Surrogate-model predictions

Task: estimate the ML-predicted r2SCAN meta-GGA result for interstitial Ge diffusion in wurtzite beryllia (P6₃mc) (+4 charge state).
Answer: migration barrier 2.67 eV

Task: estimate the estimated HSE06 hybrid DFT result for a nearest-neighbor P_Mg–Cu_Mg pair in rock-salt magnesia.
Answer: pairing energy for Cu_Mg[-] + P_Mg[+] → (Cu_Mg-P_Mg)[0] (positive means attraction) 1.05 eV

Task: estimate the estimated r2SCAN meta-GGA result for interstitial Co diffusion in anatase titania (I4₁/amd) (+2 charge state).
Answer: migration barrier 0.78 eV

Q: What does ML-predicted r2SCAN meta-GGA give for V_Al-mediated Li_Al diffusion in θ-aluminum oxide (C2/m) (-5 charge state)?
A: The migration barrier is 2.14 eV.

Q: What does ML-estimated HSE06 hybrid DFT give for a nearest-neighbor Liᵢ–C_O pair in cubic indium(III) oxide?
A: The pairing energy for EF at the CBM (positive means attraction) is 0.14 eV.

Task: estimate the ML-predicted HSE06 hybrid DFT result for a nearest-neighbor Fᵢ–As_F pair in cubic calcium fluoride.
Answer: pairing energy for As_F[2-] + Fᵢ[-] → (As_F-Fᵢ)[3-] (positive means attraction) -0.21 eV

Task: estimate the ML-estimated HSE06 hybrid DFT result for a nearest-neighbor Clᵢ–Si_B pair in hexagonal boron nitride.
Answer: pairing energy for Si_B[+] + Clᵢ[+] → (Si_B-Clᵢ)[2+] (positive means attraction) -0.85 eV

Q: What does surrogate r2SCAN meta-GGA give for interstitial Ru diffusion in 3C-silicon carbide (F-43m) (neutral)?
A: The migration barrier is 2.22 eV.

Q: What does ML-estimated HSE06 hybrid DFT give for Ni on Ge's site next to Si on O's site in alpha-quartz GeO2 (P3121)?
A: The pairing energy for Ni_Ge[0] + Si_O[+] → (Ni_Ge-Si_O)[+] (positive means attraction) is 4.93 eV.

Task: estimate the ML-estimated HSE06 hybrid DFT result for Nb on Zn's site next to interstitial Fe in wurtzite ZnO (P63mc) (remark: shallow levels aren't counted).
Answer: trap depth Ec − Et (2+/+) 0.48 eV

Q: What does ML-HSE06 hybrid DFT give for K on Ge's site next to Sb on Si's site in zinc-blende SiGe (F-43m) (an ordered alloy)?
A: The pairing energy for K_Ge[0] + Sb_Si[+] → (K_Ge-Sb_Si)[+] (positive means attraction) is 0.57 eV.

Task: estimate the surrogate HSE06 hybrid DFT result for a nearest-neighbor Nᵢ–P_O pair in monoclinic zirconium dioxide (P2₁/c) (remark: shallow levels aren't counted).
Answer: trap level Et − Ev (6+/4+) 1.46 eV

Q: What does ML-estimated HSE06 hybrid DFT give for K on Si's site next to interstitial Li in diamond cubic Si (Fd-3m)?
A: The pairing energy for neutral pair from neutral constituents (positive means attraction) is 1.55 eV.

Q: What does ML-r2SCAN meta-GGA give for interstitial C diffusion in rutile stannic oxide (P4₂/mnm) (-2 charge state)?
A: The migration barrier is 1.46 eV.

Q: What does ML-estimated HSE06 hybrid DFT give for a nearest-neighbor Si_As–Cl_As pair in zinc-blende gallium(III) arsenide?
A: The pairing energy for EF at the VBM (positive means attraction) is 0.58 eV.

Task: estimate the ML-HSE06 hybrid DFT result for V_As-mediated Se_As diffusion in zinc-blende aluminum arsenide (F-43m) (+2 charge state).
Answer: migration barrier 2.58 eV